a-Te-Si-Ga (12 at.% Si and 12 at.% Ga, balance Te) by an ML model of a learned potential -> ρ 5.0 g/cc
a-Al-Mg-Ti-O (cation ratio Al:Mg:Ti = 63:33:4) by an ML model of a learned potential -> ρ 2.9 g/cc
a-Si-Ta-O (cation ratio Si:Ta = 69:31) by an ML model of a learned potential -> ρ 3.7 g/cc
amorphous Si37Y35La28 oxide by an ML model of a learned potential -> ρ 4.7 g/cc